Machine-learning estimates, not calculations

At the surrogate r2SCAN+rVV10 level, NaCl-type ThP(100) on a tetragonal Pt2Si(100) substrate shows a work of separation of 2.25 J/m².
According to surrogate r2SCAN+rVV10, the interface between Nb(110) and SnO2-terminated BaSnO3(001) (remark: this method failed a lab check: a work of adhesion's change between two substrates) has a work of separation of 3.46 J/m².
According to surrogate r2SCAN+rVV10, cubic LaMg2(110) on a rhombohedral KYS2(10-14) substrate (remark: this method failed a lab check: work of separation) has a work of separation of 0.78 J/m².
At the surrogate r2SCAN+rVV10 level, orthorhombic Ag2BaSnS4(001) on a cubic MgTe2(100) substrate shows a work of separation of 0.78 J/m².
According to surrogate r2SCAN+rVV10, Pm-3n Mo3Ge(100) on P63/mmc Hf2S(0001) has a work of separation of 4.13 J/m².
At the surrogate r2SCAN+rVV10 level, cubic TiC(100) on an orthorhombic V3B4(112) substrate shows a work of separation of 2.96 J/m².
According to surrogate r2SCAN+rVV10, cubic MgAg(110) on a cubic LaSe(100) substrate has a work of separation of 1.04 J/m².
According to surrogate r2SCAN+rVV10, orthorhombic Ba2In2O5(100) on an orthorhombic As2O5(100) substrate has a work of separation of 2.37 J/m².
According to surrogate r2SCAN+rVV10, the interface between Y(0001) and TiAl-terminated Ti3AlN(111) (remark: this method has passed no lab check, and failed one on pairs that react) has a work of separation of 2.86 J/m².
At the surrogate r2SCAN+rVV10 level, rhombohedral Ti2O3(01-12) on a monoclinic LaTaO4(001) substrate (remark: this method failed a lab check: work of separation) shows a work of separation of 1.37 J/m².
According to surrogate r2SCAN+rVV10, C49 ZrSi2(021) on a β-BiF3(101) substrate (remark: this method failed a lab check: work of separation) has a work of separation of 0.7 J/m².
According to surrogate r2SCAN+rVV10, R-3m Y2C(0001) on Cmc21 Ag2GeS3(100) (remark: this method failed a lab check: work of separation) has a work of separation of 2.46 J/m².
At the surrogate r2SCAN+rVV10 level, I4/mmm Gd2BiO2(001) on Fm-3m Cu(111) shows a work of separation of 2.43 J/m².
At the surrogate r2SCAN+rVV10 level, cubic Co2MnSi(211) on a face-centered cubic Pt(100) substrate shows a work of separation of 4.62 J/m².
According to surrogate r2SCAN+rVV10, tetragonal Ni3P(110) on a tetragonal Cu2CdSiTe4(001) substrate (remark: this method failed a lab check: work of separation) has a work of separation of 1.1 J/m².
At the surrogate r2SCAN+rVV10 level, hexagonal Ru(10-11) on a face-centered cubic Ni(111) substrate shows a work of separation of 5.06 J/m².
At the surrogate r2SCAN+rVV10 level, NaCl-type KH(100) on a tetragonal Sr2ZnN2(001) substrate shows a work of separation of 0.8 J/m².
At the surrogate r2SCAN+rVV10 level, face-centered cubic Au(100) on a hexagonal AlB2(10-12) substrate shows a work of separation of 2.74 J/m².
According to surrogate r2SCAN+rVV10, cubic LaRh2(110) on a rhombohedral Ga2O3(01-12) substrate (remark: this method failed a lab check: work of separation) has a work of separation of 2.37 J/m².
According to surrogate r2SCAN+rVV10, the interface between Ce(111) and Sr-terminated SrHfO3(010) (remark: this method failed a lab check: a work of adhesion's change between two substrates) has a work of separation of 1.32 J/m².
At the surrogate r2SCAN+rVV10 level, cubic TbHg(100) on a trigonal Te(10-10) substrate (remark: this method failed a lab check: work of separation) shows a work of separation of 3.03 J/m².
At the surrogate r2SCAN+rVV10 level, cubic Ba3SnO(110) on a hexagonal GaN(11-20) substrate (remark: this method failed a lab check: work of separation) shows a work of separation of 1.09 J/m².
According to surrogate r2SCAN+rVV10, orthorhombic Mo2C(111) on a cubic Mo3Si(100) substrate has a work of separation of 4.67 J/m².
At the surrogate r2SCAN+rVV10 level, hexagonal Mg(10-10) on a cubic BAs(110) substrate (remark: this method failed a lab check: work of separation) shows a work of separation of 1.58 J/m².